Surrogate-model predictions

Hf0.5Zr0.5O2 in hafnia's polar orthorhombic form, with Hf and Zr in alternate (001) planes, iodine in place of one oxygen atom paired with a strontium atom occupying a zirconium site by surrogate HSE06 (remark: shallow levels aren't counted) -> E(+4/+3) − E_VBM 0.39 eV